compound & symmetry & system & functional & remark & result \\
\hline
Ca3Ru in contact with a-HfO2, with 4.5 interfacial O atoms per nm² & - & - & ML-r²SCAN & a learned potential made the glass & unrelaxed work of separation 3.02 J/m² \\
orthorhombic MgCu2NiPt4 & Cmme & - & ML-r²SCAN & - & plasma frequency 5.16 eV \\
orthorhombic TiTaF7 & Imma & - & ML-r2SCAN+U & - & energy of formation -3.50 eV/atom \\
orthorhombic PrNiGe & Pnma & - & ML-r²SCAN & - & bulk modulus 91 GPa \\
monoclinic NaHTeOF4(0 0 1) slab & P2_1 & from the bulk band edges & ML-HSE & - & ionization energy 8.70 eV \\
tetragonal Fe4MoSb4 & I4/m & - & ML-r²SCAN & - & plasma frequency 2.37 eV \\
a-HfZrBaOxNy (Hf:Zr:Ba = 53:38:9, O:N = 50:50) & - & - & ML-r2SCAN+rVV10 & a learned potential made the glass & density 7.76 g/cm³ \\
CoSnNbO6 & P42nm & - & ML-r2SCAN+U & without LO-TO splitting & top optical phonon 824 cm-1 \\
trigonal LiThAgAs2 & P3m1 & Th_As, growth conditions most conducive to defect formation & ML-r2SCAN with HSE06 band edges & further charges may be stable & formation energy with Fermi level in mid gap 4.21 eV \\
tetragonal RaSrZr2O6 & P4/mmm & - & ML-r2SCAN+rVV10 & - & mean lattice thermal conductivity with one isotope of each element at 300 K by the Boltzmann equation in r2SCAN 3.8 W/(m K) \\
Zr10Be2N9O3 & F-43m & - & ML-r2SCAN, quasi-harmonic to first order & - & mean linear thermal expansion at 300 K by r2SCAN 7.0 10⁻⁶/K \\
orthorhombic Na2MgTe2(1 0 1) slab & Ibam & - & ML-r2SCAN+rVV10 & - & ionization energy 4.91 eV \\
CrCo2Pt & P4/mmm & - & ML-r²SCAN & - & shear modulus 109 GPa \\
a-Y0.9Al0.1O1.5 on top of germanium & - & - & ML-r2SCAN with hybrid band edges & a learned potential made the glass; this method failed a lab check & electron barrier 2.58 eV \\
hexagonal titanium & P6_3/mmc & dilute Ni impurity & ML-r²SCAN & - & heat of solution from its element 0.26 eV \\
monolayer WSSe (S side down) on RuAl(110) & - & - & ML-r2SCAN+rVV10 & - & unrelaxed work of separation 1.39 J/m² \\
strontium germanate/potassium niobate, (001) orientation, at the in-plane lattice constant of NdGaO3 & - & - & an ML model of a dielectric-dependent hybrid + SOC & this method failed a lab check & electron barrier from the first layer into the second 0.46 eV \\
orthorhombic CsNa2LiBr4 & Cmcm & - & ML-r2SCAN+rVV10 & - & mean electron mass 0.37 m_e \\
tetragonal NaPbInF6 & P4_2nm & - & ML-r²SCAN & - & hole mass 2.76 m_e \\
orthorhombic HoSiGe(0 0 1) slab & Cmcm & - & ML-r²SCAN & - & work function 4.07 eV \\
silver containing dissolved potassium at 850 kelvin & - & - & ML-r²SCAN & - & free energy of segregation to grain boundaries -0.78 eV \\
tetragonal Pd2NiCu3 & P4/mmm & - & ML-r²SCAN & - & plasma frequency 5.37 eV \\
LaRu2 (111) grown on GST124 (0001) & - & - & ML-r2SCAN+rVV10 & this method failed a lab check & work of separation 1.90 J/m² \\
monoclinic barium peroxide(0 0 1) slab & P2_1/c & - & ML-r²SCAN & - & ionization energy 4.00 eV \\